Estimates, from a fitted model

Property summary for CuGa0.8In0.2Se2: ML-estimated band gap, 1.54 eV.

As for Y5Sn6, its ML-estimated fusion temperature is 1200 kelvin.